Rough figures, taken from calculations and perturbed at random

Task: estimate the approximate HSE06 hybrid DFT result for the Ge_C-N_C associate in cubic carbon in Fd-3m.
Answer: binding energy (positive if they attract) (Ge_C(0) + N_C(+1) → Ge_C–N_C(+1)) 0.96 eV

Q: What does approximate HSE06 hybrid DFT give for Al on Zn's site next to interstitial H in zinc-blende ZnSe in F-43m?
A: The binding energy (positive if they attract) (Al_Zn(+1) + H_i(+1) → Al_Zn–H_i(+2)) is -0.18 eV.

Task: estimate the approximate HSE06 hybrid DFT result for the Mg_Sc-Va_O associate in cubic scandium(III) oxide.
Answer: binding energy (positive if they attract) (Mg_Sc(-1) + v_O(+2) → Mg_Sc–v_O(+1)) 0.66 eV

Q: What does approximate HSE06 hybrid DFT give for Al on Zr's site next to C on O's site in HfZrO4 in Pc (an ordered alloy)?
A: The binding energy (positive if they attract) (between neutral defects) is 4.13 eV.

Q: What does approximate HSE06 hybrid DFT give for As on Si's site next to interstitial O in alpha-quartz SiO2 in P3221?
A: The binding energy (positive if they attract) (As_Si(+1) + O_i(-1) → As_Si–O_i(0)) is 1.78 eV.

Q: What does approximate HSE06 hybrid DFT give for Cl on S's site next to Cl on S's site in 2H-MoS2 in P63/mmc?
A: The binding energy (positive if they attract) (Fermi level at the conduction band's bottom) is -0.03 eV.

Task: estimate the approximate HSE06 hybrid DFT result for the Nb_W-Va_W associate in tungstenite (tungsten disulphide) in P6_3/mmc.
Answer: binding energy (positive if they attract) (between neutral defects) 0 eV

Task: estimate the approximate HSE06 hybrid DFT result for the C_N-Va_N associate in beta-trisilicon tetranitride.
Answer: binding energy (positive if they attract) (C_N(-1) + v_N(+1) → C_N–v_N(0)) 0.95 eV